Output of a DFT surrogate for real and hypothetical materials.

formula & space group & method & estimated bandgap [eV] \\
\hline
RbSb(PO4)2 & P1 & ML-HSE06 hybrid DFT & 4.89 \\
orthorhombic PaCoKO₄ & Imma, No. 74 & ML-HSE06 hybrid DFT & 4.03 \\
Mg3Ga4AgOs4W4 & Cm & ML-HSE06 hybrid DFT & 0.00 \\
rhombohedral Ag₄InCuS₈ & R3m, No. 160 & ML-HSE06 hybrid DFT & 0.00 \\